# Properties predicted by machine learning (not simulated directly)

Within ML-r2SCAN meta-GGA, amorphous SiO2/HfO2 with an oxide layer of 50% Ca and 50% Zr (remark: a learned potential made the glass; this method failed a lab check; the HfO2 is largely crystalline) is found to have a threshold voltage shift of -0.494 V.
amorphous SiO2/HfO2 with an oxide layer of 75% Na and 25% Ti was studied in ML-r2SCAN meta-GGA (remark: a learned potential made the glass; this method failed a lab check; the HfO2 is largely crystalline), where its threshold voltage shift equals -1.326 V.
Within ML-r2SCAN meta-GGA, the a-SiO2/a-HfO2 interface with Dy–Rb oxide interlayer (cation ratio 75:25) (remark: a learned potential made the glass; this method failed a lab check; the HfO2 is largely crystalline) is found to have a threshold voltage shift of -0.798 V.
the a-SiO2/a-HfO2 interface with Nb–Be oxide interlayer (cation ratio 75:25) was studied in ML-r2SCAN meta-GGA (remark: a learned potential made the glass; this method failed a lab check; the HfO2 is largely crystalline), where its threshold voltage shift equals -0.119 V.
Within ML-r2SCAN meta-GGA, amorphous SiO2/HfO2 with an oxide layer of 75% Pa and 25% Mg (remark: a learned potential made the glass; this method failed a lab check; the HfO2 is largely crystalline) is found to have a threshold voltage shift of -0.195 V.
the a-SiO2/a-HfO2 interface with Gd–Sr oxide interlayer (cation ratio 75:25) was studied in ML-r2SCAN meta-GGA (remark: a learned potential made the glass; this method failed a lab check; the HfO2 is largely crystalline), where its threshold voltage shift equals -0.671 V.
the a-SiO2/vanadium oxide/a-HfO2 heterostructure was studied in ML-r2SCAN meta-GGA (remark: a learned potential made the glass; this method failed a lab check; the HfO2 is largely crystalline), where its threshold voltage shift equals -0.233 V.
Within ML-r2SCAN meta-GGA, amorphous SiO2/HfO2 with an oxide layer of 50% Ba and 50% Lu, at 10.9×10¹⁴ cations/cm² (remark: a learned potential made the glass; this method failed a lab check; the HfO2 is largely crystalline) is found to have a threshold voltage shift of -0.869 V.
the a-SiO2/a-HfO2 interface with Al–Tc oxide interlayer (cation ratio 75:25) was studied in ML-r2SCAN meta-GGA (remark: a learned potential made the glass; this method failed a lab check; the HfO2 is largely crystalline), where its threshold voltage shift equals 0.041 V.
the a-SiO2/a-HfO2 interface with In–Te oxide interlayer (cation ratio 75:25) was studied in ML-r2SCAN meta-GGA (remark: a learned potential made the glass; this method failed a lab check; the HfO2 is largely crystalline), where its threshold voltage shift equals -0.254 V.
the a-SiO2/a-HfO2 interface with Mo–Ag oxide interlayer (cation ratio 75:25) was studied in ML-r2SCAN meta-GGA (remark: a learned potential made the glass; this method failed a lab check; the HfO2 is largely crystalline), where its threshold voltage shift equals -0.510 V.
the a-SiO2/a-HfO2 interface with Ti–Sm oxide interlayer (cation ratio 75:25) was studied in ML-r2SCAN meta-GGA (remark: a learned potential made the glass; this method failed a lab check; the HfO2 is largely crystalline), where its threshold voltage shift equals -0.159 V.
Within ML-r2SCAN meta-GGA, amorphous SiO2/HfO2 with a dipole layer of Sr oxide (10.9×10¹⁴ cations/cm²) (remark: a learned potential made the glass; this method failed a lab check; the HfO2 is largely crystalline) is found to have a threshold voltage shift of -1.148 V.
the a-SiO2/a-HfO2 interface with Tl–Be oxide interlayer (cation ratio 75:25) was studied in ML-r2SCAN meta-GGA (remark: a learned potential made the glass; this method failed a lab check; the HfO2 is largely crystalline), where its threshold voltage shift equals -1.034 V.
the a-SiO2/a-HfO2 interface with Li–Ti oxide interlayer (cation ratio 75:25) was studied in ML-r2SCAN meta-GGA (remark: a learned potential made the glass; this method failed a lab check; the HfO2 is largely crystalline), where its threshold voltage shift equals -0.780 V.
Within ML-r2SCAN meta-GGA, the a-SiO2/a-HfO2 interface with In–Li oxide interlayer (cation ratio 75:25) (remark: a learned potential made the glass; this method failed a lab check; the HfO2 is largely crystalline) is found to have a threshold voltage shift of -0.423 V.